According to ML-DFT-r2SCAN, Sr4Cr5Ir [P4/mmm, tetragonal] has a position of the lowest plasmon resonance of 9.4 eV.

At the ML-DFT-r2SCAN level, Pd3Ag2Au [P2_1/m, monoclinic] shows a position of the lowest plasmon resonance of 20.0 eV.

At the ML-DFT-r2SCAN level, In3Al8 [C2/m, monoclinic] shows a position of the lowest plasmon resonance of 14.0 eV.

At the ML-DFT-r2SCAN level, TaAuCrMn [F-43m, cubic] shows a position of the lowest plasmon resonance of 14.9 eV.

At the ML-r2SCAN+rVV10 level, LaRhSe4 [P2/m, monoclinic] shows a position of the lowest plasmon resonance of 17.0 eV.

At the ML-DFT-r2SCAN level, NbVCAs [P63mc] shows a position of the lowest plasmon resonance of 21.8 eV.

At the ML-DFT-r2SCAN level, Y6Co3Cu6Ni11 [Amm2, orthorhombic] shows a position of the lowest plasmon resonance of 11.4 eV.

At the ML-DFT-r2SCAN level, TiNi6Cu [P4/mmm, tetragonal] shows a position of the lowest plasmon resonance of 10.7 eV.

At the ML-DFT-r2SCAN level, PtIrGe2 [P2_1/m, monoclinic] shows a position of the lowest plasmon resonance of 20.5 eV.

According to ML-DFT-r2SCAN, Ni3PtSi4 [Pm] has a position of the lowest plasmon resonance of 20.9 eV.

According to ML-DFT-r2SCAN, Ti2Ni2Cu3 [C2/m, monoclinic] has a position of the lowest plasmon resonance of 13.3 eV.

At the ML-DFT-r2SCAN level, Sr2Pt4Zn3Mg [P-4m2] shows a position of the lowest plasmon resonance of 10.5 eV.

At the ML-DFT-r2SCAN level, YMg8Zn3Fe3Ru [P3m1, trigonal] shows a position of the lowest plasmon resonance of 12.9 eV.

According to ML-DFT-r2SCAN, HfMgNi2Pt2 [P3m1] has a position of the lowest plasmon resonance of 13.7 eV.

At the ML-DFT-r2SCAN level, Y2Al5Ga5Rh14 [Cmm2, orthorhombic] shows a position of the lowest plasmon resonance of 17.5 eV.

According to ML-DFT-r2SCAN, SrFe2Sn2Li [P4/mmm, tetragonal] has a position of the lowest plasmon resonance of 13.3 eV.

According to ML-DFT-r2SCAN, Sc2Mg [P6_3/mmc, hexagonal] has a position of the lowest plasmon resonance of 11.9 eV.

According to ML-DFT-r2SCAN, Ba2Pd4As3Ge [P-4m2] has a position of the lowest plasmon resonance of 12.4 eV.

At the ML-DFT-r2SCAN level, NbRhCu [P-6m2, hexagonal] shows a position of the lowest plasmon resonance of 12.1 eV.

At the ML-DFT-r2SCAN level, ScAu2Zn [Fm-3m, cubic] shows a position of the lowest plasmon resonance of 11.8 eV.

According to ML-DFT-r2SCAN, ScTiNbGe8 [Imm2, orthorhombic] has a position of the lowest plasmon resonance of 17.8 eV.

At the ML-DFT-r2SCAN level, SrMg2Cd2Ge2 [R-3m, rhombohedral] shows a position of the lowest plasmon resonance of 11.8 eV.

According to ML-DFT-r2SCAN, CaLaNi8C2 [P6/mmm] has a position of the lowest plasmon resonance of 10.7 eV.

At the ML-DFT-r2SCAN level, Hf2AlCu3 [P4/mmm, tetragonal] shows a position of the lowest plasmon resonance of 15.2 eV.

At the ML-DFT-r2SCAN level, Mg16Sc5CuMo2 [P1, triclinic] shows a position of the lowest plasmon resonance of 12.1 eV.

At the ML-DFT-r2SCAN level, Sc3Cu4In2 [P-62m, hexagonal] shows a position of the lowest plasmon resonance of 13.0 eV.

At the ML-DFT-r2SCAN level, Ba6Au5P [Immm] shows a position of the lowest plasmon resonance of 8.9 eV.

According to ML-DFT-r2SCAN, LaAlAg8Pd2 [P6/mmm] has a position of the lowest plasmon resonance of 8.3 eV.

At the ML-DFT-r2SCAN level, YZr15Si16 [Amm2, orthorhombic] shows a position of the lowest plasmon resonance of 17.9 eV.

According to ML-DFT-r2SCAN, V2Rh2Pd [P4/mbm, tetragonal] has a position of the lowest plasmon resonance of 9.7 eV.

According to ML-DFT-r2SCAN, Y2Al2ZnIn2Si3 [Pm] has a position of the lowest plasmon resonance of 14.4 eV.

At the ML-DFT-r2SCAN level, Ge2AuZnSn2 [P-6m2, hexagonal] shows a position of the lowest plasmon resonance of 13.8 eV.